NiTi4B4N3 in P-3m1 | ML-DFT (r2SCAN) | density: 5.23 g/cm³
Rh6Ga5Sn in Cmmm | ML-DFT (r2SCAN) | density: 10.7 g/cm³
Mg2SiTe4 in I-4 | ML-vdW-DF3-opt2 | density: 4.33 g/cm³
In7As3Te6 in F222 | ML-hybrid DFT (HSE06) | density: 5.43 g/cm³
PrHf9Fe7Co4Ru3 in Cmmm | ML-DFT (r2SCAN) | density: 11.8 g/cm³
CsBa2ScTi3Bi14 in Pmmm | ML-r2SCAN+rVV10 | density: 8.83 g/cm³
SiSe3 in P-1 | ML-r2SCAN+rVV10 | density: 3.94 g/cm³
ZrTi3O6 in P-1 | ML-DFT (r2SCAN) | density: 4.85 g/cm³
K4ZnGa12P10 in I-43m | ML-r2SCANh | density: 3.96 g/cm³
RuAuBi in Cccm | ML-DFT (r2SCAN) | density: 13.9 g/cm³
C11H12O4 in Cc | ML-r2SCAN+rVV10 | density: 1.44 g/cm³
Ce3V2Ga4Mo4 in I41/amd | ML-DFT (r2SCAN) | density: 8.17 g/cm³